Compound	Space group	Case	Method	Result
zinc tin fluoride ZnSnF₄	P1̄, #2	(1 1 1)-oriented surface, from the bulk band edges	ML-DFT-HSE06	electron affinity 2.52 eV
radium titanium oxide RaTi₄O₈	P1̄, #2	-	ML-r²SCAN+U	vibrational free energy (200 K) 55.5 meV/atom